Rough figures, taken from calculations and perturbed at random

According to approximate HSE06, migration of the Nb_{Hf}–V_{Hf} pair in polar orthorhombic HfO2 in Pca2_1 (q = -3) (remark: The r2SCAN search in the smaller supercell gave a path whose top lies 0.3 eV above this path's highest saddle in that same cell) has a migration barrier E_m in the [0 0 1] direction of 2.79 eV.
At the approximate HSE06 level, the complex formed by a B atom occupying a Ga lattice site and a Ga-site vacancy (B_{Ga}–V_{Ga}) in alpha-GaN (remark: B_Ga–v_Ga can rearrange into a lower defect) shows an E_bind for B_{Ga}^× + V_{Ga}^× -> (B_{Ga}-V_{Ga})^× (energy cost of separating the pair) of 0.37 eV.
According to approximate HSE06, the complex formed by a N atom occupying an O lattice site and an O-site vacancy (N_{O}–V_{O}) in tetragonal HfSiO4 in I4_1/amd has an E_bind for N_{O}^• + V_{O}^•• -> (N_{O}-V_{O})^••• (energy cost of separating the pair) of -0.13 eV.
At the approximate HSE06 level, migration of the S_{Se}–V_{Se} pair in zinc blende ZnSe in F-43m (q = +2) shows a migration barrier for 3D diffusion of 1.91 eV.
According to approximate r2SCAN, interstitial Br diffusion in zinc blende ZnTe in F-43m (q = -1) has a migration barrier for 3D diffusion of 0.27 eV.
At the approximate r2SCAN level, interstitial Mo diffusion in diamond-cubic C in Fd-3m (q = 0) (remark: At the highest saddle the closed shell isn't the lowest electronic state) shows a migration barrier for 3D diffusion of 4.09 eV.
At the approximate HSE06 level, the complex formed by a La atom occupying a Zr lattice site and a N atom occupying an O lattice site (La_{Zr}–N_{O}) in monoclinic ZrO2 in P2_1/c shows a trap level E_t − E_v (1+/3+) of 1.27 eV.
According to approximate HSE06, the complex formed by an Al atom occupying a Si lattice site and a Cu interstitial defect (Al_{Si}–Cu_{i}) in α-quartz SiO2 in P3_221 has an E_bind for Fermi level in the middle of the gap (energy cost of separating the pair) of 1.1 eV.
According to approximate HSE06, Al on Si's site next to La on Zr's site in ZrSiO4 in I41/amd has an E_bind for Al_{Si}′ + La_{Zr}′ -> (Al_{Si}-La_{Zr})′′ (energy cost of separating the pair) of -0.96 eV.
According to approximate HSE06, the complex formed by a Ge atom occupying an Al lattice site and a Mg atom occupying an Al lattice site (Ge_{Al}–Mg_{Al}) in corundum (Al2O3) has a trap level E_t − E_v (2-/0) of 6.52 eV.
According to approximate HSE06, the complex formed by antisite Ga on the As sublattice and a H interstitial defect (Ga_{As}–H_{i}) in zinc blende GaAs in F-43m has an E_bind for Fermi level at the conduction band minimum (energy cost of separating the pair) of 0.61 eV.
According to approximate HSE06, Te on As's site next to a vacancy of As in zinc-blende AlAs in F-43m (remark: Te_As–v_As can rearrange into a lower defect) has an E_bind for Te_{As}^• + V_{As}′ -> (Te_{As}-V_{As})^× (energy cost of separating the pair) of 0.42 eV.